ML estimates for materials that may not exist (not simulated directly)

According to ML-DFT-r2SCAN, amorphous SiO2/HfO2 with a mixed-oxide dipole layer (50% Nb, 50% La) (remark: a learned potential made the glass; this method failed a lab check; the HfO2 is largely crystalline) has a V_th shift of -0.374 V.
According to ML-r²SCAN+rVV10, Hf2LaSiSe3S (space group No. 156) has an estimated E_gap of 0.00 eV.
At the ML-r²SCAN with HSE06's shift level, amorphous Si0.63Bi0.37O1.81 (remark: a learned potential made the glass; this method failed a lab check) shows an estimated E_g (Tauc) of 4.36 eV.
At the ML-DFT-r2SCAN level, the dilute limit of Al doping in β-W shows a solution energy relative to the elemental solute of 0.01 eV.
According to ML-DFT-r2SCAN, a dilute Sc solute in Mo (space group Im-3m) has a solution energy relative to the elemental solute of -0.13 eV.
At the ML-r²SCAN with HSE06 band edges level, a S vacancy (V_{S}) in ZnCu2CS4 (space group No. 121) (in the growth that favours it most) (remark: further charges may be stable) shows a midgap formation energy of 2.26 eV.
According to ML-r²SCAN+rVV10 with HSE06 band edges, a tetragonal ZnGeP2(110)/hexagonal CdS(10-10) stack has a hole barrier from the film into the substrate of 1.02 eV.
At the ML-r²SCAN with HSE06 band edges level, the AlGaN2(10-10)–Sc5Pb3 interface (remark: this method failed a lab check) shows an electron Schottky barrier of 1.51 eV.
According to ML-DFT-HSE06, AlPO3 (space group No. 182) has an estimated E_gap of 4.91 eV.
At the ML-RPBE level, the (001) surface of PrCr9Zn3 (space group C2/m) shows a RPBE adsorption energy of CO of -1.55 eV.
At the ML-r²SCAN+rVV10 level, Fd-3m TiW(110) [bcc (110)] on Cmcm ZrSi(111) (remark: this method failed a lab check) shows a work of separation W_sep of 4.08 J/m2.
At the ML-r²SCAN and HSE06 level, α-Mn2SiO4 shows an ε_s of 9.6.
According to ML-r²SCAN with HSE06 band edges, a N dopant on an O site (N_{O}) in In3AsO4 (space group No. 173) (in the growth that favours it most) (remark: further charges may be stable) has a midgap formation energy of 1.22 eV.
At the ML-r²SCAN+rVV10 level, the TaC(100)/monolayer PbI2 junction shows an unrelaxed W_sep of 0.36 J/m2.
At the ML-r²SCAN with hybrid band edges level, Ge covered by a-ScBO3 (remark: a learned potential made the glass; this method failed a lab check) shows an electron barrier from the semiconductor into the insulator of 3.38 eV.
At the ML-DFT-r2SCAN level, the (11-1) surface of Ca2FeMoO6 (space group C2/m) (from the bulk band edges) shows an ionization potential of 3.61 eV.